Values estimated by a neural network (not first-principles results)

crystal, space group, theory, onset of direct absorption at 10 per μm [eV]
BiMg2NbO6, No. 146, ML-r²SCAN shifted to the HSE06 gap, 4.4
Zn16Si8O31Te, P1, ML-r²SCAN shifted to the HSE06 gap, 4.9
K3Co3MnO8, No. 166, ML-r²SCAN+U shifted to the HSE06 gap, 4.1
Ca2ZnH6, No. 164, ML-r²SCAN shifted to the HSE06 gap, 4.4
C10Li11Cl2NAs2, Pc, ML-r²SCAN+rVV10 shifted to the HSE06 gap, 2.5
NaNd2FeO6, No. 14, ML-r²SCAN+U shifted to the HSE06 gap, 3.0
Rb2PdH4, No. 136, ML-r²SCAN shifted to the HSE06 gap, 4.8
Mg3HfTi2N6, No. 12, ML-r²SCAN shifted to the HSE06 gap, 2.8
ZnZrNi2Sb2, No. 122, ML-r²SCAN shifted to the HSE06 gap, 1.4
Bi3AsS6, No. 36, ML-r²SCAN+rVV10 shifted to the HSE06 gap, 2.3
La4PbSi2Te6, No. 5, ML-r²SCAN shifted to the HSE06 gap + SOC, 1.9
KYAs2O7, No. 5, ML-r²SCAN shifted to the HSE06 gap, 6.8
Cr2S5, No. 148, ML-r²SCAN+rVV10 shifted to the HSE06 gap, 1.6
C3H5N3S, No. 14, ML-r²SCAN shifted to the HSE06 gap, 4.7
CaAl2Se4, No. 164, ML-r²SCAN+rVV10 shifted to the HSE06 gap, 4.1
Ba2KP2O, C2/m, ML-r²SCAN shifted to the HSE06 gap, 2.0
K5CaSmAg2Sb4, No. 14, ML-r²SCAN+rVV10 shifted to the HSE06 gap, 2.1
Rb3NaAg2Sb2, No. 6, ML-r²SCAN+rVV10 shifted to the HSE06 gap, 2.2
SbAuTeS, Pbcm, ML-r²SCAN+rVV10 shifted to the HSE06 gap, 1.8
Rb6Cl5Br, C2/m, ML-r²SCAN+rVV10 shifted to the HSE06 gap, 6.9
Sn10H11N3O2, No. 2, ML-r²SCAN+rVV10 shifted to the HSE06 gap, 2.3
TbTeF, No. 160, ML-r²SCAN shifted to the HSE06 gap, 2.9
vacancy-ordered double perovskite cesium hexaiodotellurate, -, ML-r²SCAN+rVV10 shifted to the HSE06 gap, 2.3
BaOs(AsO4)2, No. 14, ML-r²SCAN shifted to the HSE06 gap, 3.1
Mn5V3O12F, No. 36, ML-r²SCAN shifted to the HSE06 gap, 3.3
CaMgIn2O5, No. 38, ML-r²SCAN shifted to the HSE06 gap, 4.5
RbRuO4, I41/a, ML-r²SCAN shifted to the HSE06 gap, 2.2
NiPO3F, No. 2, ML-r²SCAN shifted to the HSE06 gap, 6.3
SrTe2F11, No. 72, ML-r²SCAN shifted to the HSE06 gap, 1.2
potassium wolframate (K2WO4), No. 40, ML-r²SCAN shifted to the HSE06 gap, 6.9
Cs3MnCl6, P21/c, ML-r²SCAN+U+rVV10 shifted to the HSE06 gap, 2.7
In6Bi2SeO12, P-1, ML-r²SCAN shifted to the HSE06 gap + SOC, 3.2